These calculated values have been blurred a little, so none is exact

- monoclinic HfO2 (space group P21/c), C on O's site next to interstitial Cu: approximate HSE06 (remark: a level of C_O–Cu_i may be missing) ε(0/-) − Ev 2.79 eV
- aluminium nitride (AlN), hydrogen-lithium pair (H_i–Li_Al): approximate HSE06 ε(+/0) − Ev -0.11 eV
- bixbyite indium sesquioxide (space group Ia-3), hafnium-gallium pair (HfIn–GaIn): approximate HSE06 binding energy (> 0 is attractive) for Fermi level at the conduction band minimum 0.4 eV
- hexagonal La2O3 (space group P-3m1), Ge on La's site next to N on O's site: approximate HSE06 (remark: some electrons of Ge_La–N_O(-4) may be the host's own) binding energy (> 0 is attractive) for Fermi level at the conduction band minimum 0.45 eV
- gallium monoarsenide (GaAs), zinc-oxygen pair (ZnGa–OAs): approximate HSE06 binding energy (> 0 is attractive) for Fermi level in the middle of the gap 0.8 eV
- sapphire (aluminium oxide), titanium-carbon pair (TiAl–CO): approximate HSE06 binding energy (> 0 is attractive) for C_O× + Ti_Al• ⇌ (C_O-Ti_Al)• 0.72 eV
- 4H-carborundum (space group P6_3mc), phosphorus-beryllium pair (PSi–BeSi): approximate HSE06 ε(0/-) − Ev 0.33 eV
- monoclinic hafnium zirconate (HfZrO4) (space group Pc), tantalum-silicon pair (TaHf–SiHf), atomically ordered alloy: approximate HSE06 binding energy (> 0 is attractive) for neutral pair from neutral constituents 0.25 eV